Predictions of a model fitted to DFT for known or invented materials:

KSb [P2_1/c, monoclinic], Sn atom occupying a Sb lattice site (Sn(Sb)) by ML-HSE06 (remark: further charges may be stable) -> (0/-) CTL above the VBM 0.8 eV
BaGeTeO6 [P312, trigonal], Co atom occupying a Te lattice site (Co(Te)) by ML-r2SCAN with HSE06 band edges (remark: further charges may be stable) -> (0/-) CTL above the VBM 2.1 eV
ordered GeTe0.5Se0.5 [R3m, rhombohedral], Ga atom occupying a Ge lattice site (Ga(Ge)) by ML-HSE06 (remark: further charges may be stable) -> (0/-) CTL above the VBM 0.0 eV
CdAlSbTe [R3m, rhombohedral], Y atom occupying an Al lattice site (Y(Al)) by ML-HSE06 (remark: further charges may be stable) -> (0/-) CTL above the VBM 1.9 eV
Cs4Mg3H10 [Cmce, orthorhombic], H-site vacancy (V(H)) by ML-HSE06 (remark: further charges may be stable) -> (0/-) CTL above the VBM 4.0 eV
NaCuCdSiSe4 [I-4, tetragonal], Na-on-Cd antisite (Na(Cd)) by ML-r2SCAN with HSE06 band edges (remark: further charges may be stable) -> (0/-) CTL above the VBM 0.2 eV
In4(P2S6)3 [C2, monoclinic], O atom occupying a S lattice site (O(S)) by ML-HSE06 (remark: further charges may be stable) -> (0/-) CTL above the VBM 2.6 eV
Ag2HgSiS4 [Pc], Sm on Si's site by ML-HSE06 (remark: further charges may be stable; 4f levels left out) -> (0/-) CTL above the VBM 0.4 eV
LiCuAl2S4 [Pmn21], C on Cu's site by ML-HSE06 (remark: further charges may be stable) -> (0/-) CTL above the VBM 2.1 eV
Ca5Ga2Sb6 [Pbam, orthorhombic], H at an interstitial site (H(i)) by ML-r2SCAN+rVV10 with HSE06 band edges (remark: further charges may be stable) -> (0/-) CTL above the VBM 0.2 eV
Be2SnSiAs4 [I-4], Li on Be's site by ML-DD-RSH-CAM (remark: further charges may be stable) -> (0/-) CTL above the VBM 0.0 eV
NaBaAsSe3 [P-3, trigonal], Se-site vacancy (V(Se)) by ML-HSE06 (remark: further charges may be stable) -> (0/-) CTL above the VBM 2.2 eV
ordered Ge0.25Si0.75O2 [P3_221, trigonal], Al atom occupying a Si lattice site (Al(Si)) by ML-r2SCAN with HSE06 band edges (remark: further charges may be stable) -> (0/-) CTL above the VBM 2.3 eV
Mg2ZnSe2O [Cmc21], O vacancy by ML-r2SCAN with HSE06 band edges (remark: further charges may be stable) -> (0/-) CTL above the VBM 3.4 eV
Al2MoO5 [Cmcm, orthorhombic], H at an interstitial site (H(i)) by ML-r2SCAN with HSE06 band edges (remark: further charges may be stable) -> (0/-) CTL above the VBM 2.4 eV
ordered Ga0.5Al0.5As [I-42d, tetragonal], As self-interstitial (As(i)) by ML-r2SCAN+rVV10 with HSE06 band edges (remark: further charges may be stable) -> (0/-) CTL above the VBM 1.1 eV